Neural-network predictions for known or invented materials (not first-principles results).

compound	theory	result
cubic SrF$_{2}$(110) on rhombohedral SrZrN$_{2}$(10$\bar{1}$4)	ML-r2SCAN+rVV10 with HSE06 band edges	valence band discontinuity ΔE$_{v}$ (positive if higher in SrF$_{2}$) -5.71 eV
cubic Cu$_{3}$TaS$_{4}$(110) on trigonal CdAs$_{2}$O$_{6}$(10$\bar{1}$2)	ML-r2SCAN+rVV10 with HSE06 band edges	valence band discontinuity ΔE$_{v}$ (positive if higher in Cu$_{3}$TaS$_{4}$) 3.13 eV
tetragonal BiOI(001) on cubic GaAs(110)	ML-r2SCAN+rVV10 with HSE06 band edges	valence band discontinuity ΔE$_{v}$ (positive if higher in BiOI) -1.87 eV
orthorhombic TlAgTe(001) on tetragonal HfO$_{2}$(001)	ML-r2SCAN+rVV10 with HSE06 band edges	valence band discontinuity ΔE$_{v}$ (positive if higher in TlAgTe) 3.96 eV
trigonal BaZnO$_{2}$(01$\bar{1}$2) on orthorhombic LaRhO$_{3}$(100)	ML-r2SCAN+rVV10 with HSE06 band edges	valence band discontinuity ΔE$_{v}$ (positive if higher in BaZnO$_{2}$) -0.99 eV
cubic CdTe(100) on cubic BaS(100)	ML-r2SCAN+rVV10 with HSE06 band edges	valence band discontinuity ΔE$_{v}$ (positive if higher in CdTe) 1.24 eV
TiO$_{2}$(101) [I4$_{1}$/amd] on cubic K$_{2}$O(110), lattice match 2	ML-r2SCAN+rVV10 with HSE06 band edges	valence band discontinuity ΔE$_{v}$ (positive if higher in TiO$_{2}$) -2.00 eV
trigonal Pd$_{3}$P$_{2}$S$_{8}$(0001) on HgSe(110) [F$\bar{4}$3m]	ML-r2SCAN+rVV10 with HSE06 band edges	valence band discontinuity ΔE$_{v}$ (positive if higher in Pd$_{3}$P$_{2}$S$_{8}$) -1.51 eV
cubic SrS(100) on cubic Bi$_{12}$GeO$_{20}$(110)	ML-r2SCAN+rVV10 with HSE06 band edges	valence band discontinuity ΔE$_{v}$ (positive if higher in SrS) 0.81 eV
I4/mmm Ba2ZrS4(001) on Fm-3m LiH(100)	ML-r2SCAN+rVV10 with HSE06 band edges	valence band discontinuity ΔE$_{v}$ (positive if higher in Ba$_{2}$ZrS$_{4}$) 0.00 eV
hexagonal Si$_{3}$N$_{4}$(10$\bar{1}$0) on orthorhombic FeAs$_{2}$(010)	ML-r2SCAN+rVV10 with HSE06 band edges	valence band discontinuity ΔE$_{v}$ (positive if higher in Si$_{3}$N$_{4}$) -1.22 eV
cubic LiF(100) on hexagonal ZnO(10$\bar{1}$0)	ML-r2SCAN+rVV10 with HSE06 band edges	valence band discontinuity ΔE$_{v}$ (positive if higher in LiF) -3.38 eV
Cc Ga2Se3(010) on P42/mnm SnO2(100)	ML-r2SCAN+rVV10 with HSE06 band edges	valence band discontinuity ΔE$_{v}$ (positive if higher in Ga$_{2}$Se$_{3}$) 2.85 eV
orthorhombic FeSi$_{2}$(110) on cubic Ca$_{3}$AsN(110)	ML-r2SCAN+rVV10 with HSE06 band edges	valence band discontinuity ΔE$_{v}$ (positive if higher in FeSi$_{2}$) -0.13 eV
rhombohedral GaBO$_{3}$(10$\bar{1}$4) on tetragonal BaTiO$_{3}$(110)	ML-r2SCAN+rVV10 with HSE06 band edges	valence band discontinuity ΔE$_{v}$ (positive if higher in GaBO$_{3}$) -0.78 eV
P63mc AlN(10-10) on Ia-3d Y3Al5O12(110)	ML-r2SCAN+rVV10 with HSE06 band edges	valence band discontinuity ΔE$_{v}$ (positive if higher in AlN) 1.52 eV
Cmcm CaPtO3(010) on P21/c ZrO2(110)	ML-r2SCAN+rVV10 with HSE06 band edges	valence band discontinuity ΔE$_{v}$ (positive if higher in CaPtO$_{3}$) 0.89 eV
cubic ZnSe(110) on monoclinic Ta$_{2}$O$_{5}$(100)	ML-r2SCAN+rVV10 with HSE06 band edges	valence band discontinuity ΔE$_{v}$ (positive if higher in ZnSe) 2.85 eV
P63/mmc GaS(0001) on I-42d AgGaTe2(101)	ML-r2SCAN+rVV10 with HSE06 band edges	valence band discontinuity ΔE$_{v}$ (positive if higher in GaS) -0.97 eV
P63mc GaN(10-10) on P63/mmc BN(0001)	ML-r2SCAN+rVV10 with HSE06 band edges	valence band discontinuity ΔE$_{v}$ (positive if higher in GaN) 0.14 eV
P-4m2 Si3Ge(112) [diamond structure (110)] on F-43m ScPdSb(110)	ML-r2SCAN+rVV10 with HSE06 band edges	valence band discontinuity ΔE$_{v}$ (positive if higher in Si$_{3}$Ge) -0.38 eV
TiO$_{2}$(110) [P4$_{2}$/mnm] on tetragonal SrS$_{2}$(112)	ML-r2SCAN+rVV10 with HSE06 band edges	valence band discontinuity ΔE$_{v}$ (positive if higher in TiO$_{2}$) -2.67 eV
cubic NaCl(100) on rhombohedral MgB$_{9}$N(10$\bar{1}$1)	ML-r2SCAN+rVV10 with HSE06 band edges	valence band discontinuity ΔE$_{v}$ (positive if higher in NaCl) -3.37 eV
orthorhombic LaLuO$_{3}$(001) on orthorhombic GeAsSe(001)	ML-r2SCAN+rVV10 with HSE06 band edges	valence band discontinuity ΔE$_{v}$ (positive if higher in LaLuO$_{3}$) -0.15 eV
orthorhombic SrY$_{2}$O$_{4}$(001) on cubic BN(100)	ML-r2SCAN+rVV10 with HSE06 band edges	valence band discontinuity ΔE$_{v}$ (positive if higher in SrY$_{2}$O$_{4}$) -2.00 eV
cubic Sr$_{3}$BiN(110) on orthorhombic Sb$_{2}$S$_{3}$(101), lattice match 2	ML-r2SCAN+rVV10 with HSE06 band edges	valence band discontinuity ΔE$_{v}$ (positive if higher in Sr$_{3}$BiN) 1.59 eV
cubic BeTe(110) on tetragonal HgCdTe$_{2}$(100) [zincblende (110)]	ML-r2SCAN+rVV10 with HSE06 band edges	valence band discontinuity ΔE$_{v}$ (positive if higher in BeTe) -0.12 eV
rhombohedral YOF(01$\bar{1}$2) on hexagonal MoSe$_{2}$(0001)	ML-r2SCAN+rVV10 with HSE06 band edges	valence band discontinuity ΔE$_{v}$ (positive if higher in YOF) -2.34 eV
cubic CdSe(110) on cubic GaAs(110)	ML-r2SCAN+rVV10 with HSE06 band edges	valence band discontinuity ΔE$_{v}$ (positive if higher in CdSe) -0.97 eV
C2/c BiO2(001) on F-43m GaAs(110)	ML-r2SCAN+rVV10 with HSE06 band edges	valence band discontinuity ΔE$_{v}$ (positive if higher in BiO$_{2}$) -1.86 eV
P-3m1 SrMg2N2(0001) on F-43m YP(110)	ML-r2SCAN+rVV10 with HSE06 band edges	valence band discontinuity ΔE$_{v}$ (positive if higher in SrMg$_{2}$N$_{2}$) -0.02 eV
rhombohedral Cs$_{2}$O(0001) on hexagonal CdSe(0001)A	ML-r2SCAN+rVV10 with HSE06 band edges	valence band discontinuity ΔE$_{v}$ (positive if higher in Cs$_{2}$O) 1.34 eV